Estimates, from a fitted model

# ML-estimated band gap [electron-volts]; ML-estimated volume per atom V₀ [Å³ per atom]; ML-estimated bulk modulus [GPa]; ML-estimated thermal conductivity [W m⁻¹ K⁻¹]; ML-estimated static dielectric constant
Ti2Zn3I2O6 = 2.7 17.6 51 1.74 11.4
Cu1.93Cd0.98Si1.03Se3.8S0.2 = 1.9 22 70 1.21 10.2
Na2Si3HN3O3 = 5.8 11.3 84 4.43 6.9
SeFeTe = 0.54 18.7 104 3.63 26.2
BaPdS3 = 1.3 24 39.9 1.55 14.4
Y2HgSe4 (Fd-3m, no. 227) = 1.3 28 62 1.27 17.0
Cs3Dy0.53Sb1.47Br9 = 2.5 38 13.5 0.266 11.8
C3H1.95Cl0.05 = 2.1 10.0 11.0 5.1 4.06
Gd2ZnCuS5 = 2.1 20 78 1.36 16.1
TlCd3SbS6 = 2.1 25 34.0 0.63 17.1
Ba2SiTe2S2 = 2.4 31 31.9 0.83 11.7
ZrTe0.2O1.8 (Fm-3m, no. 225) = 2.7 13.4 159 4.13 23.7
CsInSnS4 = 2.8 31 18.0 0.94 8.6
Lu2PtMnS6 = 1.2 20 72 2.17 16.2
ordered Ba0.75Sr0.25O = 4.2 20 79 1.56 41.9
Rb0.05Li0.95O3 = 2.3 10.5 28.3 2.02 7.7
Eu(AlS2)2 (Fddd, no. 70) = 3.0 23 44.0 2.12 8.8
RbB3As2S10 = 2.7 23 15.9 1.51 8.6
Rb2Tl3Sb2Br9Cl2 = 2.6 35 14.3 0.282 19.5
Na0.2Rb0.8SnI3 (Pnma) = 1.8 42 13.9 0.291 18.4
H2GeO3 = 5.5 9.2 48.2 5.3 7.2
BaTl2GeSe4 = 1.7 30 25.5 0.449 18.8
TmV1.99P0.01BiO8 = 2.6 13.5 117 2.12 24.6
Gd5IO7 = 4.7 17.0 108 2.23 15.8
Al0.7Ga0.3S = 2.9 21 31.2 5.6 8.6
Cu1.5Ag0.5ZnSnS4 = 1.5 21 67 1.91 10.5
Ho0.5Y0.5OF = 6.9 13.1 137 3.53 13.0
AlN0.94Nb0.06 = 3.6 10.7 195 31.4 10.4
Ba3CaTi4O12 = 3.4 12.5 129 2.75 400
KAuN2 = 2.3 19.7 25.2 2.83 8.2
Zn2SiSe4 = 3.0 23 48.6 2.28 9.3
CsPd2Br3 = 1.5 31 17.2 1.32 7.3